Machine-learning estimates, not calculations

ML-predicted r²SCAN+rVV10 predicts that cubic NdCd (110)/cubic YIr$_{2}$ (100) has a W$_{sep}$ of 3.06 J m⁻². ML-predicted r²SCAN+rVV10 gives hexagonal PbI$_{2}$ (0001) [4H polytype]/tetragonal NbBO$_{4}$ (110) a W$_{sep}$ of 0.19 J m⁻². ML-predicted r²SCAN+rVV10 gives cubic LaSn$_{3}$ (110)/tetragonal V$_{3}$B$_{2}$ (201) a W$_{sep}$ of 2.43 J m⁻². ML-predicted r²SCAN+rVV10 predicts that F-43m CuI(110) on Fm-3m Cs2GeF6(110) has a W$_{sep}$ of 0.21 J m⁻². ML-predicted r²SCAN+rVV10 predicts that rhombohedral AgScO$_{2}$ (0001)/orthorhombic Zn$_{2}$PN$_{3}$ (100) has a W$_{sep}$ of 1.65 J m⁻². ML-predicted r²SCAN+rVV10 gives Pm-3m SrHg(110) on I-42d CuAlSe2(101) (remark: this method failed a lab check: work of separation) a W$_{sep}$ of 1.23 J m⁻². ML-predicted r²SCAN+rVV10 gives tetragonal FeNi (001)/monoclinic NdS$_{2}$ (010) (remark: this method failed a lab check: work of separation) a W$_{sep}$ of 1.93 J m⁻². ML-predicted r²SCAN+rVV10 gives orthorhombic Ca$_{3}$GeO (121)/hexagonal BeO (10-10) a W$_{sep}$ of 0.79 J m⁻². ML-predicted r²SCAN+rVV10 gives Ba (110) on top of Al-terminated Nb$_{2}$AlC (0001) (remark: this method has passed no lab check, and failed one on pairs that react) a W$_{sep}$ of 1.79 J m⁻². ML-predicted r²SCAN+rVV10 gives P42/mnm GeO2(100) on Pn-3m Cu2O(110) a W$_{sep}$ of 1.05 J m⁻². ML-predicted r²SCAN+rVV10 predicts that hexagonal Ti$_{3}$Al (10-10)/cubic NaCl (100) (remark: this method failed a lab check: work of separation) has a W$_{sep}$ of 0.46 J m⁻². ML-predicted r²SCAN+rVV10 gives tetragonal Hf$_{2}$Ge (112)/cubic Co$_{2}$MnSn (111) a W$_{sep}$ of 4.29 J m⁻². ML-predicted r²SCAN+rVV10 predicts that tetragonal V$_{8}$N (100)/orthorhombic CuSe$_{2}$ (010) has a W$_{sep}$ of 4.58 J m⁻². ML-predicted r²SCAN+rVV10 predicts that Pt3Sn(111) on SrF2(110) (fluorite structure) (remark: this method failed a lab check: a work of adhesion's change between two substrates) has a W$_{sep}$ of 0.51 J m⁻². ML-predicted r²SCAN+rVV10 gives Pm-3m TbHg(111) on P42/mnm CoGa3(100) a W$_{sep}$ of 2.62 J m⁻². ML-predicted r²SCAN+rVV10 predicts that W (111) [Im-3m]/hexagonal Hf$_{5}$Si$_{3}$ (0001) has a W$_{sep}$ of 5.72 J m⁻².